Estimates for ideal, clean interfaces

Crystal, Method, Work per unit area to separate the interface into two free surfaces [J m⁻²]
Bi12GeO20(110)/calcium sulfide (100) interface, ML-predicted r²SCAN+rVV10, 0.5
thorium monoselenide (100)/Ti6Ge5(010) interface, ML-predicted r²SCAN+rVV10, 2
LaPt2(100)/titanium(10-10) interface, ML-predicted r²SCAN+rVV10, 3.8
copper dialuminide (110)/tungsten mononitride (0001) interface, ML-predicted r²SCAN+rVV10, 5.1